Values estimated by a neural network for real and hypothetical materials.

With ML-DFT-r2SCAN, we obtain for Te in dilute solid solution in Ga [P6_3/mmc] a heat of solution from its element of 0.91 eV. Calculations on BeMn2F6 [I4_1/acd] with ML-DFT-HSE06 yield an electronic permittivity of 2.13. With ML-r2SCAN+rVV10, we obtain for Ra3Lu4O9 [P1] a hole mass of 3.22 m_e. Calculations on Sc6Co10Ni5Ge9 [Ibam] with ML-DFT-r2SCAN yield a bulk modulus of 145 GPa. Calculations on the (0001) surface of MnZrO3 [R-3] with ML-DFT-r2SCAN yield an ionization energy of 4.53 eV. With ML-r2SCAN+rVV10, we obtain for amorphous Si64Sr25B11 oxynitride with 17% N (remark: a learned potential made the glass) a formation energy of -2.69 eV/atom. Calculations on Ca2ScAlO5 [Pnma] with ML-DFT-r2SCAN yield a mean electron effective mass of 0.98 m_e. With ML-r2SCAN+rVV10, we obtain for Sm3Cu3Sb4 [I-43d] a formation energy of -0.89 eV/atom.